Compound	Symmetry	Theory	Remark	Result
amorphous Si₂₅Ge₃₁Se₂₀Ta₂₄	-	ML-r2SCAN+rVV10	a learned potential made the glass	formation energy per atom (E_form) -0.13 eV per atom
amorphous As₂₁Te₇₉	-	ML-r2SCAN+D3	a learned potential made the glass	formation energy per atom (ΔE_f) 0.12 eV per atom
AgGe3Te4	P2/c	ML-r2SCAN+rVV10	-	shear modulus G 21.9 GPa
Fe3Ga2(PO4)4	P-1	ML-PBEsol+U	-	electronic dielectric constant 3.28
RuSSn	P2₁/c	ML-r2SCAN+rVV10, quasi-harmonic to first order	-	r²SCAN orientation-averaged coefficient of linear thermal expansion at room temperature 8.1 ppm/K
SiC(110) [F-43m] with a MgCu₂(111) overlayer	-	ML-r2SCAN+rVV10 with HSE06 band edges	this method failed a lab check	Schottky barrier Φ_n 0.68 eV
O₂SeSn	P2/c	ML-r2SCAN+U+rVV10	-	predicted electronic band gap 0.00 eV
AuLaS₃(001) surface	P2₁/c	ML-DFT-r2SCAN	-	valence band maximum below the vacuum level 5.68 eV